Approximate values from a learned model (not calculations).

At the ML-DFT-r2SCAN level, tetragonal Ca₂CuO₂F₂ [No. 139] shows an effective mass of electrons of 1.03 mₑ. According to ML-DFT-PBEsol, a (0 0 1)-oriented surface of tetragonal Ba₂Os₂Cu₄C₅ [No. 139] has a surface energy per unit area of 0.72 J/m².